As26Ge18Si15Te31Se10 glass | ML-r²SCAN+D3 (remark: a learned potential made the glass) | formation energy per atom (ΔEf): 0.03 eV/atom
TiO2 [Pca21], I on O's site | ML-HSE06 (remark: further charges may be stable) | transition level ε(0/−1) measured from the VBM: 3.84 eV